ReB3 (P-3m1), interstitial Re (Re(i)) diffusion, path: the easiest | ML-r2SCAN on a learned potential's paths | migration barrier: 1.38 eV
Nb2PS10 (P2_12_12), N-on-S substitution | ML-r2SCAN+rVV10 with HSE06 band edges (remark: further charges may be stable) | transition level above valence band (0/-1): 0.94 eV